orthorhombic FeNbBr<sub>8</sub> [Cmcm]
functional: ML-r2SCAN+rVV10
electron mass (along c): 6.5 m_e